W$_{2}$RuPt (P4/mmm) by ML-DFT-r2SCAN → plasma frequency ω$_{p}$ 6.74 eV
bismuth-II, yttrium dissolved at low concentration by ML-r2SCAN+rVV10 → solution energy E$_{sol}$ (elemental solute reference) -1.32 eV
YAg3Se3 (P1) by ML-DFT-r2SCAN → bulk elastic modulus 52 GPa
NiTiO3 (C2/c), (110) surface by ML-r2SCAN+U → VBM depth below vacuum 6.93 eV